Mg2GaZn9 (No. 65) / ML-r2SCAN meta-GGA / reflectance (650 nm): 90.8 %
CdTe (F-43m), Ta on Cd's site, in the growth that favours it most / ML-r²SCAN+rVV10 with HSE06 band edges (remark: further charges may be stable) / formation energy with Fermi level at valence band top (charge +2): 0.77 eV